Machine-learning estimates, not calculations

film of BAs(110) on ScPO$_4$(100) by ML-r2SCAN+rVV10 -> work of separation 0.28 J/m²
film of Ru(10$\bar{1}$0) on Bi(01$\bar{1}$5) by ML-r2SCAN+rVV10 -> work of separation 2.6 J/m²
RuAl(110)/N-terminated Ta$_2$N(0001) (ε-Fe2N type) interface by ML-r2SCAN+rVV10 (remark: this method has passed no lab check, and failed one on pairs that react) -> work of separation 2.86 J/m²
film of RbTbSe$_2$(0001) on Cu$_2$HgSiTe$_4$(110) by ML-r2SCAN+rVV10 -> work of separation 0.33 J/m²